Estimates, from a fitted model

# ML-estimated static permittivity
Ga₂Y₂Na₂SO₁₀ is 11
Y₂PAsO₈ is 9
Ru₂Dy₂O₇ is 17
Br0.99Cl0.01 is 4.6
NaC₂N₂F is 5.1
Ba₃Ca₀.₉₈Mg₀.₀₂Ta₂O₉ (space group P-3m1) is 32
Sr₂Tb₀.₀₈Ce₀.₀₁₈Dy₀.₉₂NbO₆.₀₄ is 29
Sm₂B₅ClO₉ is 9